Estimates for ideal, clean interfaces

crystal & method & remark & W_sep [J m⁻²] \\
\hline
P213 RhSi(110) on P4/mmm CoPt(100) & ML-estimated r2SCAN+rVV10 & - & 4.22 \\
Fd-3m LuRh2(100) on R-3m PdCoO2(0001) & ML-estimated r2SCAN+rVV10 & - & 4.28 \\
film of copper antimony disulfide (001) on NdRhO3(001) & ML-estimated r2SCAN+rVV10 & - & 1.51 \\
I4/mcm Zr2Si(101) on P4/mbm Ta3B2(110) & ML-estimated r2SCAN+rVV10 & - & 4.6 \\
film of HfRu(110) on zirconium(0001) & ML-estimated r2SCAN+rVV10 & - & 4.11 \\
film of zirconium carbide (100) on molybdenum phosphide (0001) & ML-estimated r2SCAN+rVV10 & - & 4.03 \\
P-6m2 ZrTe(11-20) on Pnnm RuP2(010) & ML-estimated r2SCAN+rVV10 & this method failed a lab check: work of separation & 1.88 \\
film of disilicon dinitride oxide (110) on potassium peroxide (111) & ML-estimated r2SCAN+rVV10 & - & 1.13 \\
film of hafnium disulfide (0001) on lanthanum fluoride selenide (0001) & ML-estimated r2SCAN+rVV10 & - & 0.25 \\
lanthanum gallate (010) (orthorhombic perovskite structure)–tungsten(110) interface & ML-estimated r2SCAN+rVV10 & this method failed a lab check: a work of adhesion's change between two substrates & 2.88 \\
film of tantalum digermanide (0001) on terbium nitride (100) & ML-estimated r2SCAN+rVV10 & this method failed a lab check: work of separation & 2.05 \\
Fm-3m ZrO2(111) on R-3m B6As(10-11) & ML-estimated r2SCAN+rVV10 & - & 1.48 \\
film of AlGaN2(100) [wurtzite (11-20)] on rhombohedral lanthanum aluminate (11-20) & ML-estimated r2SCAN+rVV10 & - & 2.2 \\
Sc-terminated scandium diboride (11−21) (aluminium diboride structure)–cerium(001) interface & ML-estimated r2SCAN+rVV10 & this method has passed no lab check, and failed one on pairs that react & 2.17 \\
R-3m Ba3As2O8(0001) on Pn-3m Cu2O(111) & ML-estimated r2SCAN+rVV10 & - & 0.92 \\
I4mm Pb2ZrTiO6(100) [perovskite (110)] on P-4m2 InGaP2(100) [zincblende (110)] & ML-estimated r2SCAN+rVV10 & - & 1.12 \\
P4/nmm SrTiN2(001) on F-43m YPtSb(110) & ML-estimated r2SCAN+rVV10 & - & 0.87 \\
film of barium iodide (001) on yttrium chromite (110) & ML-estimated r2SCAN+rVV10 & - & 0.82 \\
film of MgPd(100) on nickel monosilicide (011) & ML-estimated r2SCAN+rVV10 & - & 3.36 \\
film of nickel(100) on PrMg2(110) & ML-estimated r2SCAN+rVV10 & - & 3.4 \\
P-3m1 PdTe2(0001) on R-3m Ti8C5(0001) & ML-estimated r2SCAN+rVV10 & - & 3.11 \\
film of NdZn(100) on dysprosium(0001) & ML-estimated r2SCAN+rVV10 & - & 2.42 \\
film of Ir3Si(001) on zirconium diboride (0001) & ML-estimated r2SCAN+rVV10 & - & 6.52 \\
C2/m Sr2Ru3O10(10-1) on Ibam SiS2(010) & ML-estimated r2SCAN+rVV10 & this method failed a lab check: work of separation & 0.47 \\